{"compound": "Ba4Cu3O10", "space_group": "P21/c", "method": "ML-HSE06", "estimated band-gap energy [eV]": 0.52}
{"compound": "Rh3Pb2S2", "space_group": "R-3m", "method": "ML-HSE06", "estimated band-gap energy [eV]": 0.00}
{"compound": "LiBe4P3", "space_group": "I-4m2", "method": "ML-HSE06", "estimated band-gap energy [eV]": 1.37}
{"compound": "CuCoInO4", "space_group": "P4122", "method": "ML-HSE06", "estimated band-gap energy [eV]": 2.03}
{"compound": "K4TlPb2BiF12", "space_group": "R-3", "method": "ML-PBE0", "estimated band-gap energy [eV]": 5.25}
{"compound": "Sr2IrSbO6", "space_group": "P21/c", "method": "ML-HSE06", "estimated band-gap energy [eV]": 1.98}
{"compound": "BaCaGd2Ge2Bi2O12", "space_group": "P-1", "method": "ML-HSE06", "estimated band-gap energy [eV]": 4.33}
{"compound": "BaCd3O4", "space_group": "Pm-3m", "method": "ML-HSE06", "estimated band-gap energy [eV]": 0.62}
{"compound": "La31SnO32Se8S16", "space_group": "Cm", "method": "ML-HSE06", "estimated band-gap energy [eV]": 1.88}
{"compound": "AuInSe2", "space_group": "P2/c", "method": "ML-HSE06", "estimated band-gap energy [eV]": 1.40}
{"compound": "Cu3Te2Cl2", "space_group": "P2/m", "method": "ML-HSE06", "estimated band-gap energy [eV]": 0.00}
{"compound": "Fr3Mg2H7", "space_group": "I4/mmm", "method": "ML-HSE06", "estimated band-gap energy [eV]": 3.72}
{"compound": "LaPt2P2", "space_group": "P4/nmm", "method": "ML-HSE06", "estimated band-gap energy [eV]": 0.00}
{"compound": "Rb3Ga2(NO2)F10", "space_group": "Pmm2", "method": "ML-HSE06", "estimated band-gap energy [eV]": 5.01}
{"compound": "ordered Hg0.5Mg0.5Te", "space_group": "Pna21", "method": "ML-HSE06", "estimated band-gap energy [eV]": 1.68}
{"compound": "Cs3Mn4SnPbBr15", "space_group": "P-3m1", "method": "ML-HSE06", "estimated band-gap energy [eV]": 3.62}
{"compound": "KTl(BH4)2", "space_group": "P21/c", "method": "ML-HSE06", "estimated band-gap energy [eV]": 5.51}
{"compound": "C5H10ErNO8", "space_group": "P21", "method": "ML-HSE06", "remark": "4f levels left out", "estimated band-gap energy [eV]": 6.61}
{"compound": "Ac(BH4)3", "space_group": "R3m", "method": "ML-HSE06", "estimated band-gap energy [eV]": 6.64}
{"compound": "Cs2Ce2SnS6", "space_group": "C2/m", "method": "ML-HSE06", "estimated band-gap energy [eV]": 1.31}
{"compound": "KCr2PuO8", "space_group": "I-4m2", "method": "ML-HSE06", "estimated band-gap energy [eV]": 1.90}
{"compound": "Sr2CoSn2C2", "space_group": "I-4c2", "method": "ML-HSE06", "estimated band-gap energy [eV]": 0.00}
{"compound": "ordered Mg0.2Cd0.8O", "space_group": "P3m1", "method": "ML-HSE06", "estimated band-gap energy [eV]": 1.23}
{"compound": "FrGaSe2", "space_group": "C2/c", "method": "ML-GW (G0W0 from r²SCAN)", "estimated band-gap energy [eV]": 4.03}